Estimated by a model fitted to DFT

monoclinic ZrO2 (P21/c), Ge on Zr's site next to Zn on Zr's site by estimated HSE06 hybrid DFT (remark: shallow levels aren't counted) => (+/0) charge transition level above the VBM 0.62 eV
anatase titanium dioxide (#141), F-Na pair (F_O–Na_Ti) by surrogate HSE06 hybrid DFT (remark: shallow levels aren't counted) => (0/2−) charge transition level above the VBM 1.42 eV